{"compound": "SrNiPuO6", "space_group": "C2/c", "method": "ML-r2SCAN+U", "vibrational free energy at 1000 K [meV atom⁻¹]": -241}